* La3CoSn3 (C2/m): ML-r2SCAN meta-GGA min. plasma freq. 0.90 eV
* Tl2BiP6Ir3 (Pbca): ML-r2SCAN meta-GGA min. plasma freq. 1.35 eV
* CaFeIrP2 (I-4m2, #119): ML-r2SCAN meta-GGA min. plasma freq. 2.20 eV
* La2CuPd4Sb3 (I4mm, #107): ML-r2SCAN meta-GGA min. plasma freq. 2.63 eV
* Ca2Ru2Ge (Fdd2, #43): ML-r2SCAN meta-GGA min. plasma freq. 1.55 eV
* Sr8PdPtAu2 (P2/m): ML-r2SCAN meta-GGA min. plasma freq. 1.99 eV
* YScRu4Ga2 (R-3m, #166): ML-r2SCAN meta-GGA min. plasma freq. 3.53 eV
* VIrO2 (P4/mmm, #123): ML-r2SCAN meta-GGA min. plasma freq. 3.13 eV